Estimates for ideal, clean interfaces

With ML-predicted r2SCAN+rVV10, we obtain for YMg(110) on top of CuAu(101) a work of interfacial separation of 2.84 J/m^2.
Calculations on HoMg(100) on top of Hf$_2$Si(101) with ML-predicted r2SCAN+rVV10 yield a work of interfacial separation of 2.69 J/m^2.
Calculations on a Ce(001)/orthorhombic perovskite-structured LaInO$_3$(001) stack with ML-predicted r2SCAN+rVV10 (remark: this method failed a lab check: a work of adhesion's change between two substrates) yield a work of separation (WoS) of 2.98 J/m^2.
Calculations on an Y(0001)/scheelite-structured PbWO$_4$(101) stack with ML-predicted r2SCAN+rVV10 (remark: this method failed a lab check: a work of adhesion's change between two substrates) yield a work of separation (WoS) of 2.09 J/m^2.
With ML-predicted r2SCAN+rVV10, we obtain for Nb$_3$B$_2$(100) on top of Ag$_2$MoO$_4$(110) (remark: this method failed a lab check: work of separation) a work of interfacial separation of 3.01 J/m^2.
With ML-predicted r2SCAN+rVV10, we obtain for I4/mmm Ca4P2O(001) on I4/mcm SrS2(001) a work of interfacial separation of 1.08 J/m^2.
Calculations on LaRh$_2$(110) on top of PdHg(101) with ML-predicted r2SCAN+rVV10 yield a work of interfacial separation of 2.47 J/m^2.
With ML-predicted r2SCAN+rVV10, we obtain for Li(100) on top of NbSi$_2$(10$\bar{1}$0) a work of interfacial separation of 2.13 J/m^2.
Calculations on InGa$_3$N$_4$(010) [wurtzite (11-20)] on top of InN(10$\bar{1}$0) with ML-predicted r2SCAN+rVV10 yield a work of interfacial separation of 1.9 J/m^2.
With ML-predicted r2SCAN+rVV10, we obtain for YP(100) on top of ZrPtGe(101) a work of interfacial separation of 1.74 J/m^2.
With ML-predicted r2SCAN+rVV10, we obtain for a Pt(111)/sinoite-structured Si$_2$N$_2$O(110) stack (remark: this method failed its lab check) a work of separation (WoS) of 1.93 J/m^2.
With ML-predicted r2SCAN+rVV10, we obtain for SrHg(110) on top of SrAgP(10$\bar{1}$0) (remark: this method failed a lab check: work of separation) a work of interfacial separation of 1.06 J/m^2.
Calculations on LaCuO$_2$(01$\bar{1}$2) on top of MgCl$_2$(0001) with ML-predicted r2SCAN+rVV10 yield a work of interfacial separation of 0.28 J/m^2.
With ML-predicted r2SCAN+rVV10, we obtain for Pd$_3$Sn(100) on top of Nb$_3$B$_2$(100) a work of interfacial separation of 4.19 J/m^2.
With ML-predicted r2SCAN+rVV10, we obtain for Au(111) on top of Nb$_3$Al$_2$C(100) a work of interfacial separation of 3.31 J/m^2.
With ML-predicted r2SCAN+rVV10, we obtain for Zr$_2$InN(0001) on top of Ca$_3$GeO(011) (remark: this method failed a lab check: work of separation) a work of interfacial separation of 2.74 J/m^2.
With ML-predicted r2SCAN+rVV10, we obtain for a Ta(110)/orthorhombic perovskite-structured LaGaO$_3$(100) stack (remark: this method failed a lab check: a work of adhesion's change between two substrates) a work of separation (WoS) of 2.9 J/m^2.
With ML-predicted r2SCAN+rVV10, we obtain for Sr$_2$Si(001) on top of GdNbO$_4$(010) a work of interfacial separation of 0.88 J/m^2.
Calculations on ThRh$_3$(110) on top of InP(110) with ML-predicted r2SCAN+rVV10 (remark: this method failed a lab check: work of separation) yield a work of interfacial separation of 3.63 J/m^2.
With ML-predicted r2SCAN+rVV10, we obtain for PtTe$_2$(0001) on top of Nb$_2$AlC(0001) a work of interfacial separation of 2.42 J/m^2.
Calculations on TiSi$_2$(001) (Cmcm) on top of Co$_2$Si(100) with ML-predicted r2SCAN+rVV10 yield a work of interfacial separation of 5.06 J/m^2.
Calculations on a Ca(001)/N-terminated antiperovskite-structured Ti$_3$AlN(111) stack with ML-predicted r2SCAN+rVV10 (remark: this method has passed no lab check, and failed one on pairs that react) yield a work of separation (WoS) of 2.03 J/m^2.
Calculations on Ta$_4$AlC$_3$(0001) on top of CoPt(001) with ML-predicted r2SCAN+rVV10 yield a work of interfacial separation of 5.73 J/m^2.
Calculations on Ti$_3$O(10$\bar{1}$0) on top of Lu$_2$Si$_2$O$_7$(110) with ML-predicted r2SCAN+rVV10 (remark: this method failed a lab check: work of separation) yield a work of interfacial separation of 1.67 J/m^2.